Estimates for ideal, clean interfaces

| Crystal | Method | Remark | Work of separation [J/m²] |
|---|---|---|---|
| I4/mmm Y2BiO2(001) on P-421c Pd4Se(110) | ML-estimated r2SCAN+rVV10 | - | 3.4 |
| η′-Cu<sub>6</sub>Sn<sub>5</sub>(100)/hexagonal MoC(10-11) interface | ML-estimated r2SCAN+rVV10 | - | 2.68 |
| F-43m BeS(110) on R3m CsGeI3(11-20) | ML-estimated r2SCAN+rVV10 | - | 0.3 |
| Pm-3m FeNi3(100) on R-3 Mo3Te4(10-11) | ML-estimated r2SCAN+rVV10 | - | 2.08 |
| bcc Nb(100)/cubic RhSi(111) interface | ML-estimated r2SCAN+rVV10 | - | 4.71 |
| bcc V(100)/fcc Pb(100) interface | ML-estimated r2SCAN+rVV10 | - | 2.11 |
| orthorhombic LaRh(010)/cubic BaZrO<sub>3</sub>(110) interface | ML-estimated r2SCAN+rVV10 | this method failed a lab check: work of separation | 0.98 |
| Pnma NiGe(011) on Pmn21 AgCd2GaS4(010) | ML-estimated r2SCAN+rVV10 | this method failed a lab check: work of separation | 0.86 |
| Fd-3m LaRh2(111) on Fm-3m LaH2(111) | ML-estimated r2SCAN+rVV10 | - | 1.82 |
| orthorhombic TiGe<sub>2</sub>(111)/tetragonal CuAl<sub>2</sub>(101) interface | ML-estimated r2SCAN+rVV10 | - | 2.3 |
| monoclinic SrBi<sub>2</sub>O<sub>4</sub>(100)/cubic BP(100) interface | ML-estimated r2SCAN+rVV10 | - | 0.86 |
| hexagonal Mg(10-10)/WC-type MoP(10-10) interface | ML-estimated r2SCAN+rVV10 | - | 2.2 |
| Immm V3B4(110) on P63/mmc VP(10-10) | ML-estimated r2SCAN+rVV10 | - | 3.09 |
| cubic ScSb(100)/D03 LaMg<sub>3</sub>(100) interface | ML-estimated r2SCAN+rVV10 | - | 1.36 |
| B2 HoRh(111)/orthorhombic Sr<sub>3</sub>Sn<sub>2</sub>O<sub>7</sub>(100) interface | ML-estimated r2SCAN+rVV10 | this method failed a lab check: work of separation | 1.58 |
| hexagonal Co(0001)/cubic CdSe(111)A interface | ML-estimated r2SCAN+rVV10 | this method failed a lab check: work of separation | 1.53 |